| Compound | Space group | Case | Functional | Remark | Result |
|---|---|---|---|---|---|
| amorphous SiO2/HfO2 with an oxide layer of 75% Y and 25% Tl | - | - | ML-r2SCAN meta-GGA | a learned potential made the glass; this method failed a lab check; the HfO2 is largely crystalline | shift in threshold voltage -0.619 V |
| iridium (Ir) | Fm$\bar{3}$m, cubic | Mg in dilute solid solution | ML-r2SCAN meta-GGA | - | impurity solution energy relative to its pure element -0.77 eV |
| CuGa$_{2}$ contact to O-terminated diamond (111) | - | - | ML-r²SCAN with HSE06 band edges | this method failed a lab check | electron barrier height 4.28 eV |
| Co$_{3}$Al$_{2}$Ge$_{2}$(110) surface | Immm, orthorhombic | - | ML-r2SCAN meta-GGA | - | γ$_{surf}$ 1.47 J/m² |
| Pd$_{5}$Si | C2/m, monoclinic | silicon–palladium anti-site defect pair, charge: 0 | ML-r2SCAN meta-GGA | - | total energy change on exchanging the positions of two nearby atoms 1.96 eV |
| CsNp$_{2}$O$_{7}$ | P2/m, monoclinic | 300 K | ML-r²SCAN+U | - | lattice thermal conductivity κ$_{pure}$ of isotopically pure material 1.97 W/m·K |
| BiOBr monolayer/graphite interface | - | - | ML-r²SCAN+rVV10 with HSE06 band edges | this method failed a lab check | electron barrier height -0.17 eV |
| Mg$_{2}$SnSiP$_{4}$ | I$\bar{4}$, tetragonal | Co dopant on a Sn site | ML-DD-RSH-CAM | further charges may be stable | acceptor level (0/-) above E$_{v}$ 0.76 eV |
| GeSe monolayer/Sn (101) interface | - | - | ML-r²SCAN+rVV10 with HSE06 band edges | this method failed a lab check | electron barrier height 0.93 eV |
| CrMnPd$_{6}$ | P4/mmm, tetragonal | - | ML-r2SCAN meta-GGA | - | Drude plasma frequency 3.90 eV |
| CoPd3 | P63/mmc | - | ML-GGA-PBEsol | - | bulk modulus K 199 GPa |
| melt-quenched amorphous La–W–As–Se (28 at.% La, 21 at.% W, 32 at.% As and 19 at.% Se) | - | - | ML-r²SCAN+rVV10 | a learned potential made the glass | modulus of elasticity in tension 58 GPa |